Neither calculated nor measured, every value below is a machine-learned model's estimate of what the named method would find. Some random noise has been added.

[ML-r2SCAN] The relaxed work of separation (impurity left on the energetically preferred surface) for Cu(111) in contact with Al-ended 211 MAX-type Nb2AlC(0001) across an interface containing B at 12.0 atoms per nm² (remark: not checked against measurements) is about 1.9 J/m2.
For the minimum segregation energy (interface minus semiconductor interior, at the most favourable site) for the LaSi/Ge(110) interface with the Mo interstitial (remark: an idealized interface), the ML-r2SCAN value is about -3.6 eV.
If you need the relaxed work of adhesion for Au(111) on B-ended ReB2(0001) (rhenium diboride structure) with S at a coverage of 0.86 ML between them (remark: this method has passed no lab check, and failed one on pairs that react), ML-r2SCAN+rVV10 gives 0.7 J/m2.
Method: ML-HSE06; property: pair binding strength (energy by which the neutral pair lies below its separate neutral constituents); structure: an extra Al atom between lattice sites paired with the Al_Si substitutional defect at nearest-neighbour distance in silicon; value: 2.0 eV.
